Compound, Symmetry, Method, Result
K3Hf3Cu3Au2Se12, Pna21, ML-r2SCANh, electronic part of the relative permittivity (εel) 6.03
ordered Mg0.5Zn0.5S, "P3m1, #156", ML-r2SCAN and r2SCAN+rVV10, electronic part of the relative permittivity (εel) 4.57
Cs2Ti6O13, C2/m, ML-DFT (r2SCAN), ion-clamped dielectric constant (r²SCAN) 4.66
KLaMo2O8, "C2/c, #15", ML-hybrid DFT (HSE06), electronic part of the relative permittivity (εel) 3.69
Aurivillius-phase CaBi2Nb2O9, -, ML-HSEsol, electronic part of the relative permittivity (εel) 5.04
CsGdMnO3, "Cmcm, #63", ML-hybrid DFT (HSE06), electronic part of the relative permittivity (εel) 3.56
La2O2(O2), "P-1, #2", ML-DFT (r2SCAN), electronic part of the relative permittivity (εel) 3.98
Ga2TeS2, "I4_1md, #109", ML-r2SCANh, electronic part of the relative permittivity (εel) 5.64